| Formula | Space group | Theory | Hole mass [m_e] |
|---|---|---|---|
| Li₂₄NiNb₇O₂₈ | P1 | ML-DFT-r2SCAN | 11.5 |
| Be₇Tl₈ZnBr₂₄ | R3m | ML-r2SCAN+rVV10 | 3.10 |
| Na₂Zr₇Ti₁₆NbO₄₂ | P2/m | ML-r2SCAN+U | 13.5 |
| Sc₂Sn₂O₇ | C2/m | ML-DFT-r2SCAN | 3.5 |
| C₁₅H₁₃BrN₂ | P1̄ | ML-r2SCAN+rVV10 | 7.9 |
| RbB(SeO₄)₂ | C2/m | ML-DFT-r2SCAN | 5.1 |
| GaSbSe₃ | Cmc2₁ | ML-r2SCAN+rVV10 | 0.68 |
| strontium fluorotitanate (SrTiF₆) | P2/c | ML-DFT-r2SCAN | 7.9 |
| Zr₆O₁₁ | P1̄ | ML-r2SCAN+U | 2.38 |
| KIn₂TiCl₆ | P1̄ | ML-r2SCAN+U+rVV10 | 3.5 |
| ZrS₂I₂ | P1̄ | ML-r2SCAN+rVV10 | 1.83 |
| CaMgCrMoO8 | C2 | ML-DFT-r2SCAN | 5.2 |